Surrogate-model predictions

## Cmcm YGe(111) on P4/mbm Nb3B2(111)
ML-predicted r²SCAN+rVV10 results
work of separation: 3.05 J/m²

## La2O2S (0001) (P-3m1)/Ba2ZrO4 (001) (I4/mmm) stack
ML-predicted r²SCAN+rVV10 results
work of separation: 0.65 J/m²

## Ti6Ge5 (010) (Ibam)/Cs2Se3 (010) (Cmc21) stack
ML-predicted r²SCAN+rVV10 results
remark: this method failed a lab check: work of separation
work of separation: 1.03 J/m²

## Cu (100) (Fm-3m)/Fe4N (111) (Pm-3m) stack
ML-predicted r²SCAN+rVV10 results
work of separation: 3.47 J/m²

## PtTe (0001) (R-3m)/KDyS2 (0001) (R-3m) stack
ML-predicted r²SCAN+rVV10 results
remark: this method failed a lab check: work of separation
work of separation: 0.35 J/m²

## Fm-3m PbS(111) on P-421m AgYTe2(001)
ML-predicted r²SCAN+rVV10 results
work of separation: 0.27 J/m²

## Ir3Ge7 (100) (Im-3m)/OsP2 (101) (Pnnm) stack
ML-predicted r²SCAN+rVV10 results
remark: this method failed a lab check: work of separation
work of separation: 2.57 J/m²

## Cmcm Hf3AlN(001) on Im-3m Na(110)
ML-predicted r²SCAN+rVV10 results
work of separation: 1.12 J/m²